compound, symmetry, system, theory, migration barrier [eV]
Cu3As, P4/mcc, "Cu migration by the vacancy mechanism, path: the easiest", ML-r2SCAN on a learned potential's paths, 0.4